ML-r²SCAN+rVV10 predicts that tetragonal Ga2AsP(001) [zincblende (100)] on top of cubic Cs2TeCl6(100), coincidence cell 3 has an interface dipole Δ of 1.73 eV.
ML-DFT-r2SCAN predicts that rhombohedral Sc4V2GaAl (R-3m) has an absorption cross section per unit volume of a small sphere in water from 700 to 1350 nm of 5.13 μm²/μm³.
ML-DFT-r2SCAN gives tetragonal Se3PtGa3Si2 (P4mm) an ε″ (interband, 2 eV) of 6.8.
ML-DFT-r2SCAN gives tetragonal SrThTi4Cu2Si4N10 (P4mm) a density of states at the Fermi level of 0.178 per eV per atom.
ML-r²SCAN+rVV10 gives orthorhombic YPu2Ag3Se6 (C222) a frequency of the highest longitudinal optical (LO) mode at the Γ point of 205 cm-1.
ML-DFT-r2SCAN gives O3RhPt2Al3 (P-62m) an intensity reflection coefficient at 450 nm of 39.3 %.
ML-DFT-r2SCAN predicts that monoclinic Ba2TiO(PO4)2 (Cc) has a maximum effective transverse piezoelectric coefficient e31,f of 0.47 C m⁻².
ML-DFT-r2SCAN gives orthorhombic HoCoGa (Pnma) an elastic tensor component C44 of 60.7 GPa.